Si8Sn7GeAu8 (space group C2); ML-r2SCAN; bulk modulus K: 86 GPa
Ba₇CaLa₈Ir₈ (space group P4); ML-r2SCAN; bulk modulus K: 29.5 GPa
Ti2Sb2O (space group I4/mmm); ML-r2SCAN; bulk modulus K: 45.4 GPa
Li9Ca8SnAs4P3 (space group I-4); ML-r2SCAN; bulk modulus K: 45.2 GPa